Estimates for ideal, clean interfaces

[ML-estimated r²SCAN+rVV10] orthorhombic ZnCl₂(100) on a zircon-type CaCrO₄(100) substrate: work of separation = 0.76 J/m²
[ML-estimated r²SCAN+rVV10] NaCl-type InTe(111) on a cubic Co₂MnSi(110) substrate: work of separation = 1.79 J/m²
[ML-estimated r²SCAN+rVV10] rock-salt NbN(100) on an anti-ThCr2Si2-type Gd₂BiO₂(001) substrate: work of separation = 2.04 J/m²
[ML-estimated r²SCAN+rVV10] Fm-3m NiSi2(111) on Fm-3m ZrN(100): work of separation = 2.18 J/m²
[ML-estimated r²SCAN+rVV10] orthorhombic Pd₇Se₄(110) on a B35 CoSn(10-10) substrate: work of separation = 2.95 J/m²
[ML-estimated r²SCAN+rVV10] trigonal CaMg₂As₂(0001) on a tetragonal Cs₂HgO₂(101) substrate: work of separation = 0.8 J/m²
[ML-estimated r²SCAN+rVV10] MgCu2-type YPt₂(111) on a rhombohedral RhF₃(01-12) substrate (remark: this method failed a lab check: work of separation): work of separation = 3.97 J/m²
[ML-estimated r²SCAN+rVV10] CuAu-type NbIr(101) on an orthorhombic LaInO₃(110) substrate (remark: this method failed a lab check: work of separation): work of separation = 2.8 J/m²
[ML-estimated r²SCAN+rVV10] hexagonal HfB₂(10-11) on a γ-Ni(110) substrate: work of separation = 3.82 J/m²
[ML-estimated r²SCAN+rVV10] P6/mmm CoSn(10-10) on Pnma Ni2Si(101): work of separation = 3.1 J/m²
[ML-estimated r²SCAN+rVV10] cubic ZrRu(100) on a hexagonal ZrB₂(11-20) substrate: work of separation = 4.74 J/m²
[ML-estimated r²SCAN+rVV10] P6/mmm YbSi2(11-20) on Fm-3m PbSe(100) (remark: this method failed a lab check: work of separation): work of separation = 0.83 J/m²
[ML-estimated r²SCAN+rVV10] hexagonal LaCu₂(0001) on a C15 PrPt₂(111) substrate: work of separation = 2.81 J/m²
[ML-estimated r²SCAN+rVV10] P63/mmc Ti3AlC2(0001) on Fd-3m LuIr2(100): work of separation = 4.69 J/m²
[ML-estimated r²SCAN+rVV10] hexagonal MoTe₂(0001) on a rhombohedral RbSmS₂(11-20) substrate: work of separation = 0.32 J/m²
[ML-estimated r²SCAN+rVV10] hexagonal AlN(10-10) on a zircon-type CaCrO₄(110) substrate: work of separation = 1.23 J/m²
[ML-estimated r²SCAN+rVV10] I4/mmm Ba2ZnN2(001) on P-3m1 La2O2Se(01-11): work of separation = 0.81 J/m²
[ML-estimated r²SCAN+rVV10] P-3m1 SnS2(0001) on P21/c Ca3WO6(010): work of separation = 0.4 J/m²
[ML-estimated r²SCAN+rVV10] hexagonal YSi₂(10-11) on an orthorhombic LaFeO₃(100) substrate (remark: this method failed a lab check: work of separation): work of separation = 1.41 J/m²
[ML-estimated r²SCAN+rVV10] tetragonal BaNb₄O₆(001) on a cubic CdTe(100) substrate (remark: this method failed a lab check: work of separation): work of separation = 0.73 J/m²
[ML-estimated r²SCAN+rVV10] Pm-3m ZrRu(100) on Fm-3m RbF(100) (remark: this method failed a lab check: work of separation): work of separation = 0.61 J/m²
[ML-estimated r²SCAN+rVV10] hexagonal Zr(10-10) on a cubic LaZn(110) substrate: work of separation = 2.62 J/m²
[ML-estimated r²SCAN+rVV10] tetragonal Na₂HgO₂(001) on a pyrochlore La₂Sn₂O₇(100) substrate: work of separation = 0.92 J/m²
[ML-estimated r²SCAN+rVV10] cubic SrMg(110) on a rhombohedral RbTmS₂(10-14) substrate (remark: this method failed a lab check: work of separation): work of separation = 1.05 J/m²
[ML-estimated r²SCAN+rVV10] interface between Ni(111) and Ti₂N(101) (anti-rutile type) (remark: this method has passed no lab check, and failed one on pairs that react): work of separation = 3.57 J/m²
[ML-estimated r²SCAN+rVV10] tetragonal Sr₃Ti₂O₇(001) on a tetragonal SmSF(001) substrate: work of separation = 0.92 J/m²
[ML-estimated r²SCAN+rVV10] Hf(0001) on Zr-ended SrZrO3(010) (orthorhombic perovskite structure) (remark: this method failed a lab check: a work of adhesion's change between two substrates): work of separation = 2.03 J/m²
[ML-estimated r²SCAN+rVV10] hexagonal Tc(0001) on a hexagonal HfB₂(0001) substrate: work of separation = 5.49 J/m²
[ML-estimated r²SCAN+rVV10] P-Ti₃AlC(111) on a hexagonal InN(10-10) substrate (remark: this method failed a lab check: work of separation): work of separation = 3.77 J/m²
[ML-estimated r²SCAN+rVV10] cubic BaF₂(111) on a tetragonal K₂UO₄(001) substrate: work of separation = 0.26 J/m²
[ML-estimated r²SCAN+rVV10] monoclinic CuAl(10-1) on a body-centered cubic Nb(111) substrate: work of separation = 4.03 J/m²
[ML-estimated r²SCAN+rVV10] orthorhombic YSi(111) on a rhombohedral Zr₃O(10-11) substrate: work of separation = 2.37 J/m²